Surrogate-model predictions

At the ML-estimated r²SCAN+rVV10 level, Fm-3m Ir2P(110) on Pnma Co2Si(100) shows a work of separation of 4.1 J/m². According to ML-estimated r²SCAN+rVV10, Cmcm ZrSi2(001) on Fm-3m Co(111) has a work of separation of 3.6 J/m². According to ML-estimated r²SCAN+rVV10, rhombohedral IrF3(0001) on top of rhombohedral ZnTiO3(0001) has a work of separation of 2.2 J/m². According to ML-estimated r²SCAN+rVV10, B2 PrCd(111) on top of CsCl-type ErMg(111) has a work of separation of 2.5 J/m². According to ML-estimated r²SCAN+rVV10, Pnnm Zr2Se(010) on Fm-3m Co(110) has a work of separation of 3.8 J/m². According to ML-estimated r²SCAN+rVV10, tetragonal Nb5Se4(110) on top of trigonal PtSe2(0001) has a work of separation of 0.6 J/m². According to ML-estimated r²SCAN+rVV10, Al3Sc(111)/KBr(001) (rock salt structure) (remark: this method failed a lab check: a work of adhesion's change between two substrates) has a work of separation of 0.3 J/m². According to ML-estimated r²SCAN+rVV10, B2 NdZn(110) on top of bixbyite Dy2O3(110) (remark: this method failed a lab check: work of separation) has a work of separation of 1.8 J/m². According to ML-estimated r²SCAN+rVV10, tetragonal TaO2(101) on top of fcc Cu(100) has a work of separation of 1.7 J/m². At the ML-estimated r²SCAN+rVV10 level, orthorhombic NiGe(011) on top of tetragonal GeO2(101) (remark: this method failed a lab check: work of separation) shows a work of separation of 1.1 J/m². At the ML-estimated r²SCAN+rVV10 level, tetragonal YB4(001) on top of monoclinic Ta2O5(111) (remark: this method failed a lab check: work of separation) shows a work of separation of 2.4 J/m². At the ML-estimated r²SCAN+rVV10 level, Rh(111) on MoSi-ended Mo3Si(001) (A15 structure) (remark: this method has passed no lab check, and failed one on pairs that react) shows a work of separation of 4.9 J/m².